Estimated by a model fitted to DFT

Sb diffusing interstitially in garnet Y3Al5O12 (Ia-3d, cubic) (q=-1) was studied in ML-predicted r2SCAN meta-GGA, where its migration barrier equals 0.72 eV.